Q: What does ML-r2SCAN with hybrid band edges give for a film of Ge2Sc2O7 on SiGe (remark: a learned potential made the glass; this method failed a lab check)?
A: The conduction-band offset ΔE_c (insulator minus the semiconductor) is 1.43 eV.

Q: What does ML-r2SCAN with hybrid band edges give for a film of Mg0.8Si0.2O1.2 on 4H-SiC (remark: a learned potential made the glass; this method failed a lab check)?
A: The conduction-band offset ΔE_c (insulator minus the semiconductor) is 0.67 eV.

Q: What does ML-r2SCAN with hybrid band edges give for a film of Al0.8Ti0.2O1.6 on 4H-SiC (remark: a learned potential made the glass; this method failed a lab check)?
A: The conduction-band offset ΔE_c (insulator minus the semiconductor) is 0.50 eV.

Q: What does ML-r2SCAN with hybrid band edges give for amorphous Hf0.9Ga0.1O1.67N0.19 on GaSb (remark: a learned potential made the glass; this method failed a lab check)?
A: The conduction-band offset ΔE_c (insulator minus the semiconductor) is 2.03 eV.

Q: What does ML-r2SCAN with hybrid band edges give for a film of Ta0.7B0.3O2.2 on InGaAs2 (remark: a learned potential made the glass; this method failed a lab check)?
A: The conduction-band offset ΔE_c (insulator minus the semiconductor) is 2.11 eV.

Task: estimate the ML-r2SCAN with hybrid band edges result for amorphous SiO2 on InAs (remark: a learned potential made the glass; this method failed a lab check).
Answer: conduction-band offset ΔE_c (insulator minus the semiconductor) 5.10 eV

Q: What does ML-r2SCAN with hybrid band edges give for amorphous Tb2S3 on monolayer WSe2 (remark: a learned potential made the glass; this method failed a lab check; 4f levels left out)?
A: The conduction-band offset ΔE_c (insulator minus the semiconductor) is 1.19 eV.

Q: What does ML-r2SCAN with hybrid band edges give for a film of Hf0.8Al0.2O1.9 on single-layer MoS2 (remark: a learned potential made the glass; this method failed a lab check)?
A: The conduction-band offset ΔE_c (insulator minus the semiconductor) is 2.36 eV.

Q: What does ML-r2SCAN with hybrid band edges give for a film of Ti0.8Y0.2O1.9 on single-layer MoSe2 (remark: a learned potential made the glass; this method failed a lab check)?
A: The conduction-band offset ΔE_c (insulator minus the semiconductor) is 0.48 eV.

Task: estimate the ML-r2SCAN with hybrid band edges result for a film of HoO0.91N0.39 on 4H-SiC (remark: a learned potential made the glass; this method failed a lab check; 4f levels left out).
Answer: conduction-band offset ΔE_c (insulator minus the semiconductor) -0.41 eV

Q: What does ML-r2SCAN with hybrid band edges give for a film of MgxBa1−xO (x = 0.9) on Ge7Sn (remark: a learned potential made the glass; this method failed a lab check)?
A: The conduction-band offset ΔE_c (insulator minus the semiconductor) is 2.83 eV.

Q: What does ML-r2SCAN with hybrid band edges give for a film of HfxSn1−xO2 (x = 0.8) on Si3Ge (remark: a learned potential made the glass; this method failed a lab check)?
A: The conduction-band offset ΔE_c (insulator minus the semiconductor) is 1.16 eV.

Task: estimate the ML-r2SCAN with hybrid band edges result for a film of TixHf1−xO2 (x = 0.6) on GaN (remark: a learned potential made the glass; this method failed a lab check).
Answer: conduction-band offset ΔE_c (insulator minus the semiconductor) 0.90 eV

Q: What does ML-r2SCAN with hybrid band edges give for amorphous Hf0.6Be0.4O1.6 on Ge (remark: a learned potential made the glass; this method failed a lab check)?
A: The conduction-band offset ΔE_c (insulator minus the semiconductor) is 3.03 eV.

Q: What does ML-r2SCAN with hybrid band edges give for a film of SiO1.09N0.27 on Ge (remark: a learned potential made the glass; this method failed a lab check)?
A: The conduction-band offset ΔE_c (insulator minus the semiconductor) is 3.98 eV.

Task: estimate the ML-r2SCAN with hybrid band edges result for a film of SixHf1−xO2 (x = 0.7) on 4H-SiC (remark: a learned potential made the glass; this method failed a lab check).
Answer: conduction-band offset ΔE_c (insulator minus the semiconductor) 2.24 eV

Q: What does ML-r2SCAN with hybrid band edges give for a film of GaScO3 on GaN (remark: a learned potential made the glass; this method failed a lab check)?
A: The conduction-band offset ΔE_c (insulator minus the semiconductor) is 1.18 eV.

Q: What does ML-r2SCAN with hybrid band edges give for a film of Ga0.5Zr0.5O1.5N0.17 on InP (remark: a learned potential made the glass; this method failed a lab check)?
A: The conduction-band offset ΔE_c (insulator minus the semiconductor) is 1.82 eV.

Task: estimate the ML-r2SCAN with hybrid band edges result for a film of B0.5Zn0.5O0.91N0.23 on GaN (remark: a learned potential made the glass; this method failed a lab check).
Answer: conduction-band offset ΔE_c (insulator minus the semiconductor) 1.80 eV

Task: estimate the ML-r2SCAN with hybrid band edges result for a film of Be2Pr2O5 on 4H-SiC (remark: a learned potential made the glass; this method failed a lab check; 4f levels left out).
Answer: conduction-band offset ΔE_c (insulator minus the semiconductor) 0.64 eV

Q: What does ML-r2SCAN with hybrid band edges give for a film of Al0.5Si0.5N1.17 on AlGaAs2 (remark: a learned potential made the glass; this method failed a lab check)?
A: The conduction-band offset ΔE_c (insulator minus the semiconductor) is 1.09 eV.

Task: estimate the ML-r2SCAN with hybrid band edges result for a film of Ge0.8Nb0.2O1.8N0.2 on GaN (remark: a learned potential made the glass; this method failed a lab check).
Answer: conduction-band offset ΔE_c (insulator minus the semiconductor) 1.10 eV

Q: What does ML-r2SCAN with hybrid band edges give for a film of Lu2O3 on Si3Ge (remark: a learned potential made the glass; this method failed a lab check)?
A: The conduction-band offset ΔE_c (insulator minus the semiconductor) is 1.92 eV.

Task: estimate the ML-r2SCAN with hybrid band edges result for a film of HfxTi1−xO2 (x = 0.6) on Ge (remark: a learned potential made the glass; this method failed a lab check).
Answer: conduction-band offset ΔE_c (insulator minus the semiconductor) 1.79 eV